crystal & symmetry & case & method & remark & result \\
\hline
tetragonal AgO$_{4}$SeTl & No. 82 & - & ML-DFT (r2SCAN) & - & effective mass of a hole (m*$_{h}$) 3.4 m₀ \\
a-As$_{30}$Sb$_{22}$Se$_{48}$ & - & - & ML-r²SCAN with HSE06's shift & a learned potential made the glass; this method failed a lab check & estimated Tauc bandgap E$_{g}$ 1.26 eV \\
Yb9Sn3O2 & P-3m1 & - & ML-PBEsol with spin–orbit coupling & - & resistivity ρ at 300 K 52 μΩ cm \\
Fe(110)/1L BiOI junction & - & - & ML-r²SCAN+rVV10 with HSE06 band edges & this method failed a lab check & n-type Schottky barrier height -0.60 eV \\
AlAs0.375P0.625/In0.9375Al0.0625As0.125P0.875 on GaAs(001) & - & - & ML-HSE06 with spin–orbit coupling & this method failed a lab check & valence-band edge of AlAs$_{0.375}$P$_{0.625}$ above that of In$_{0.9375}$Al$_{0.0625}$As$_{0.125}$P$_{0.875}$ -0.48 eV \\
cubic silver rhodium selenide (AgRh$_{2}$Se$_{4}$) & No. 227 & (100)-oriented surface & ML-DFT (r2SCAN) & - & OH adsorption energy (r2SCAN) 0.43 eV \\
LiBe2AlS4 & Pna21 & - & ML-r²SCAN+rVV10 & - & effective mass of electrons 0.56 m₀ \\
FeGe in contact with c-BN(001) & - & - & ML-DFT (r2SCAN) & - & γ$_{int}$ 4.43 J m⁻² \\